Surrogate-model predictions (not first-principles results):

When Li on Mg's site in SrMgSbF (P4/nmm) is calculated with ML-HSE (remark: further charges may be stable), the E(0/1−) - E_VBM is 0.02 eV.